Machine-learning estimates, not calculations

According to surrogate r2SCAN+rVV10, TmTl(100) [Pm-3m] with a Sr2Ru3O10(10-1) [C2/m] overlayer has a work of separation of 5.73 J m⁻².
At the surrogate r2SCAN+rVV10 level, Fm-3m PtIn2(111) on Pnnm FeAs2(001) (remark: this method failed a lab check: work of separation) shows a work of separation of 1.79 J m⁻².
According to surrogate r2SCAN+rVV10, AlInN2(100) [Pmc2_1] [wurtzite (11-20)] with a NiAs(10-11) [P6_3/mmc] overlayer (remark: this method failed a lab check: work of separation) has a work of separation of 2.05 J m⁻².
According to surrogate r2SCAN+rVV10, a Pt(001)/MgB-terminated MgB2(10−14) stack (remark: this method has passed no lab check, and failed one on pairs that react) has a work of separation of 4.19 J m⁻².
At the surrogate r2SCAN+rVV10 level, BaCu2O2(101) [I4_1/amd] with a Ta(100) [Im-3m] overlayer (remark: this method failed a lab check: work of separation) shows a work of separation of 1.77 J m⁻².
According to surrogate r2SCAN+rVV10, Fe(111) [Im-3m] with a ScTe(10-13) [P6_3/mmc] overlayer has a work of separation of 3.06 J m⁻².
According to surrogate r2SCAN+rVV10, Pm-3m ScPd3(100) on Fm-3m ScSe(100) has a work of separation of 2.39 J m⁻².
At the surrogate r2SCAN+rVV10 level, SrAl4O7(110) [C2/c] with a Cu(110) [Fm-3m] overlayer (remark: this method failed a lab check: work of separation) shows a work of separation of 1.45 J m⁻².